Machine-learning estimates, not calculations

surrogate r2SCAN+rVV10 run on tetragonal Sn (100) on rhombohedral CaPtF6 (01-12) (remark: this method failed a lab check: work of separation) finished: work of separation (WoS) = 0.73 J/m2
surrogate r2SCAN+rVV10 run on cubic FeCo (110) on trigonal SnS2 (0001) (remark: this method failed a lab check: work of separation) finished: work of separation (WoS) = 2.33 J/m2
surrogate r2SCAN+rVV10 run on cubic PbS (110) on rhombohedral KTbS2 (10-14) finished: work of separation (WoS) = 0.51 J/m2
surrogate r2SCAN+rVV10 run on hexagonal Mg (0001) on cementite-type Cr3C (001) finished: work of separation (WoS) = 3 J/m2
surrogate r2SCAN+rVV10 run on Pm-3m FeNi3(111) on R-3c Fe2O3(0001) (remark: this method failed a lab check: work of separation) finished: work of separation (WoS) = 1.5 J/m2
surrogate r2SCAN+rVV10 run on orthorhombic Sr2Si (001) on tetragonal PtS (112) finished: work of separation (WoS) = 2.34 J/m2
surrogate r2SCAN+rVV10 run on rhombohedral KErS2 (0001) on hexagonal Si3N4 (0001) finished: work of separation (WoS) = 0.86 J/m2
surrogate r2SCAN+rVV10 run on rock-salt PaN (100) on trigonal SrSb2O6 (10-11) (remark: this method failed a lab check: work of separation) finished: work of separation (WoS) = 3.17 J/m2
surrogate r2SCAN+rVV10 run on orthorhombic Sr3Sn2O7 (100) on tetragonal RbN3 (112) finished: work of separation (WoS) = 0.48 J/m2
surrogate r2SCAN+rVV10 run on orthorhombic Y4C5 (100) on trigonal CaMg2N2 (0001) (remark: this method failed a lab check: work of separation) finished: work of separation (WoS) = 1.04 J/m2
surrogate r2SCAN+rVV10 run on orthorhombic W2C (101) on tetragonal KN3 (100) (remark: this method failed a lab check: work of separation) finished: work of separation (WoS) = 1.19 J/m2
surrogate r2SCAN+rVV10 run on P31c Si3N4(10-10) on P42/mnm NiF2(100) finished: work of separation (WoS) = 2.4 J/m2
surrogate r2SCAN+rVV10 run on monoclinic Ni5Ge3 (110) on orthorhombic FeP2 (010) (remark: this method failed a lab check: work of separation) finished: work of separation (WoS) = 2.41 J/m2
surrogate r2SCAN+rVV10 run on orthorhombic AlGaN2 (010) [wurtzite (10-10)] on rhombohedral LiCoO2 (10-14) finished: work of separation (WoS) = 1.27 J/m2
surrogate r2SCAN+rVV10 run on β-Mo2N (101) on hexagonal Cr2AlC (0001) finished: work of separation (WoS) = 5.27 J/m2
surrogate r2SCAN+rVV10 run on hexagonal PtSn (10-10) on rock-salt ThP (100) finished: work of separation (WoS) = 1.61 J/m2
surrogate r2SCAN+rVV10 run on tetragonal AgTaF6 (001) on cubic CsPbF3 (100) finished: work of separation (WoS) = 0.68 J/m2
surrogate r2SCAN+rVV10 run on Pnnm FeP2(001) on Pca21 ZrO2(210) finished: work of separation (WoS) = 1.64 J/m2
surrogate r2SCAN+rVV10 run on hexagonal Zn (0001) on bcc W (100) finished: work of separation (WoS) = 3.55 J/m2
surrogate r2SCAN+rVV10 run on fcc Pt (111) on columbite MgNb2O6 (100) (remark: this method failed a lab check: work of separation) finished: work of separation (WoS) = 1.06 J/m2
surrogate r2SCAN+rVV10 run on Sn-ended SrSnO3 (010) covered by CuZn (110) (remark: this method failed a lab check: a work of adhesion's change between two substrates) finished: interfacial cleavage energy = 1.56 J/m2
surrogate r2SCAN+rVV10 run on CsCl-type HoHg (110) on MoSi2-type TaNi2 (112) finished: work of separation (WoS) = 3.13 J/m2
surrogate r2SCAN+rVV10 run on P4/mmm PdHg(110) on Fm-3m CdF2(111) (remark: this method failed a lab check: work of separation) finished: work of separation (WoS) = 0.5 J/m2
surrogate r2SCAN+rVV10 run on Ti2N (111) covered by Au (001) (remark: this method has passed no lab check, and failed one on pairs that react) finished: interfacial cleavage energy = 2.86 J/m2
surrogate r2SCAN+rVV10 run on monoclinic Pt3Si (11-1) on hexagonal Pd2Si (11-21) finished: work of separation (WoS) = 3.17 J/m2
surrogate r2SCAN+rVV10 run on orthorhombic NdGaO3 (001) on orthorhombic LaGaO3 (100) finished: work of separation (WoS) = 3.15 J/m2
surrogate r2SCAN+rVV10 run on CsCl-type TmTl (100) on tetragonal Dy2O2Te (101) (remark: this method failed a lab check: work of separation) finished: work of separation (WoS) = 2.16 J/m2
surrogate r2SCAN+rVV10 run on Pm-3m HfRu(100) on Pbca ZnSb(010) (remark: this method failed a lab check: work of separation) finished: work of separation (WoS) = 3 J/m2
surrogate r2SCAN+rVV10 run on hexagonal Sr (0001) on tetragonal Ba2PbO4 (001) (remark: this method failed a lab check: work of separation) finished: work of separation (WoS) = 1.96 J/m2
surrogate r2SCAN+rVV10 run on orthorhombic LaRh (010) on tetragonal Ga2AsP (112) [zincblende (110)] (remark: this method failed a lab check: work of separation) finished: work of separation (WoS) = 1.45 J/m2
surrogate r2SCAN+rVV10 run on tetragonal MoO2 (001) on β-W (100) finished: work of separation (WoS) = 4.51 J/m2
surrogate r2SCAN+rVV10 run on hexagonal V2AlC (10-10) on orthorhombic Ba2ZnBi2 (110) (remark: this method failed a lab check: work of separation) finished: work of separation (WoS) = 0.94 J/m2